Estimates for ideal, clean interfaces

surrogate r²SCAN+rVV10 gives Mo2C(101) deposited on BaZnO2(10-10) (remark: this method failed a lab check: work of separation) an interfacial work of separation of 2.88 J m-2.
surrogate r²SCAN+rVV10 predicts that Fd-3m Mg2GeO4(110) on Fd-3m ZnGa2O4(110) has an interfacial work of separation of 4.15 J m-2.
surrogate r²SCAN+rVV10 predicts that InN(0001)A deposited on hexagonal CdS(10-10) has an interfacial work of separation of 0.99 J m-2.
surrogate r²SCAN+rVV10 gives NbPd3(101) deposited on Pd13Te3(111) an interfacial work of separation of 4.85 J m-2.
surrogate r²SCAN+rVV10 gives Nb(110) deposited on YSi(001) an interfacial work of separation of 2.83 J m-2.
surrogate r²SCAN+rVV10 gives CoSn2(100) deposited on RuAs2(001) (remark: this method failed a lab check: work of separation) an interfacial work of separation of 1.99 J m-2.
surrogate r²SCAN+rVV10 gives Pm-3m CoAl(111) on Fm-3m Cs2PtCl6(111) (remark: this method failed a lab check: work of separation) an interfacial work of separation of 1.08 J m-2.
surrogate r²SCAN+rVV10 gives R-3m Bi2Te2S(0001) on F-43m ZnTe(111)B an interfacial work of separation of 0.28 J m-2.
surrogate r²SCAN+rVV10 gives hexagonal ZnS(10-10) [4H polytype] deposited on Bi2O2Se(101) an interfacial work of separation of 0.65 J m-2.
surrogate r²SCAN+rVV10 gives Mo2N(101) deposited on YCo5(11-21) an interfacial work of separation of 4.46 J m-2.
surrogate r²SCAN+rVV10 gives Cmcm Nb2B3(010) on Pnma Co2Si(100) an interfacial work of separation of 5.73 J m-2.
surrogate r²SCAN+rVV10 gives VP(10-10) deposited on AlN(10-10) (remark: this method failed a lab check: work of separation) an interfacial work of separation of 1.26 J m-2.
surrogate r²SCAN+rVV10 predicts that LaRu2(110) deposited on NbTe4(110) has an interfacial work of separation of 2.34 J m-2.
surrogate r²SCAN+rVV10 predicts that P-6m2 MoP(10-11) on I4mm Pb2ZrTiO6(110) [perovskite (100)] (remark: this method failed a lab check: work of separation) has an interfacial work of separation of 1.83 J m-2.
surrogate r²SCAN+rVV10 predicts that Ag(111) deposited on YIr2(110) has an interfacial work of separation of 2.61 J m-2.
surrogate r²SCAN+rVV10 predicts that TmAu(110) deposited on AcH2(110) has an interfacial work of separation of 1.58 J m-2.
surrogate r²SCAN+rVV10 predicts that SiTe2(0001) deposited on LaB6(111) has an interfacial work of separation of 0.76 J m-2.
surrogate r²SCAN+rVV10 gives cubic TaN(100) deposited on KrF2(101) (remark: this method failed a lab check: work of separation) an interfacial work of separation of 5.01 J m-2.
surrogate r²SCAN+rVV10 gives Ir3Si4(100) deposited on Zr5Te6(10-10) an interfacial work of separation of 1.84 J m-2.
surrogate r²SCAN+rVV10 predicts that Ca(100) deposited on RbAu(110) (remark: this method failed a lab check: work of separation) has an interfacial work of separation of 1.1 J m-2.
surrogate r²SCAN+rVV10 predicts that Cd(0001) deposited on KTaO3(110) (remark: this method failed a lab check: a work of adhesion's change between two substrates) has an interfacial work of separation of 0.54 J m-2.
surrogate r²SCAN+rVV10 predicts that Hf2Si(101) deposited on RbHoO2(10-14) (remark: this method failed a lab check: work of separation) has an interfacial work of separation of 1.49 J m-2.
surrogate r²SCAN+rVV10 predicts that HfSiS(001) deposited on ZrSiSe(001) has an interfacial work of separation of 1.05 J m-2.
surrogate r²SCAN+rVV10 predicts that Pm-3m MgPd(100) on Fm-3m Ni(100) has an interfacial work of separation of 3.19 J m-2.
surrogate r²SCAN+rVV10 predicts that Sr(001) deposited on WSi-ended W5Si3(110) (remark: this method has passed no lab check, and failed one on pairs that react) has an interfacial work of separation of 1.94 J m-2.
surrogate r²SCAN+rVV10 gives Pt3Si(10-1) deposited on CuAu3(110) an interfacial work of separation of 2.79 J m-2.
surrogate r²SCAN+rVV10 predicts that Ru(10-11) deposited on BaSnO3(100) (remark: this method failed a lab check: work of separation) has an interfacial work of separation of 2.18 J m-2.
surrogate r²SCAN+rVV10 gives VN(100) deposited on Ti2O(0001) an interfacial work of separation of 4.29 J m-2.
surrogate r²SCAN+rVV10 predicts that SrO(100) deposited on SrHfO3(010) has an interfacial work of separation of 1.2 J m-2.
surrogate r²SCAN+rVV10 gives Cu(110) deposited on trigonal La2O3(01-11) (remark: this method failed a lab check: work of separation) an interfacial work of separation of 1.04 J m-2.
surrogate r²SCAN+rVV10 predicts that tetragonal GeO2(100) deposited on ThS2(100) has an interfacial work of separation of 0.42 J m-2.
surrogate r²SCAN+rVV10 predicts that SrIn2P2(0001) deposited on Ba3Nb2O8(0001) has an interfacial work of separation of 0.34 J m-2.